Estimates, from a fitted model

Columns: ML-estimated band gap [eV]; ML-estimated atomic volume [Å³]; ML-estimated polycrystalline bulk modulus [GPa]
TmRhO3 = 1.84, 11.10, 203
Ta2GeO7 = 4.09, 12.57, 142
Al2Ag2Bi2S2.88Se0.12Cl8 = 2.12, 25.6, 23.9
BaNd2TiO6 = 3.60, 14.53, 124
Ga1.7Sb0.3Se0.15 = 0.72, 22.7, 52
Nd3W(ClS2)3 = 2.07, 22.6, 60
Na6YP7S22 = 2.81, 23.7, 19.3
FeP3.4As0.6O11 = 3.47, 12.41, 53
caesium calcium iodide (CsCaI3) = 5.16, 44.7, 13.1
Zn0.05Hg0.95S = 1.33, 24.2, 46.3
cubic Cu10Cd1.85Zn0.15Sb4S13 (I-43m) = 1.37, 19.94, 51
Ag4As2Br3 = 1.57, 24.5, 32.3
Ag2BaSnTe4 (I-42m) = 0.85, 32.8, 28.3
Na0.14K0.86AsSe2 = 1.91, 29.3, 16.5
Ca5As3F = 1.49, 23.3, 54
Sm0.04Yb1.96O3 = 4.97, 14.18, 148
tetragonal Mo0.31PbW0.69O4 (I41/a) = 3.71, 14.98, 65
rhombohedral Ga2HgGeSe6 (R3) = 1.96, 25.4, 39.2
In0.82Tl0.9Sn0.18Se2 = 1.68, 28.3, 24.6
K2HgH4Se2O2 = 2.41, 18.08, 18.9
AgGa0.95In0.05Se2 = 1.73, 24.5, 52
Li3Dy0.9Er0.1Sb2 = 0.54, 21.0, 46.0
CuGaO0.06S0.94Te = 1.74, 22.4, 68
triclinic AuAsSe4 (P-1) = 1.24, 26.5, 18.2
Cu1.92Zn0.98As0.018Ge0.162Si0.85Se4 = 1.95, 21.4, 72
Rb2BeS2 = 4.16, 26.8, 26.3
BaSr5GaSb3As2 = 0.87, 33.1, 36.9
BaCo(AsO3)4 = 3.19, 13.57, 64
Eu3Ag2Te2Se8 = 0.92, 26.2, 43.8
MnBi0.09Sc1.91S4 = 2.25, 21.5, 81
tetragonal AuGa5Te8 (P-42c) = 0.99, 30.0, 35.8
Y2Se3 = 2.22, 27.8, 55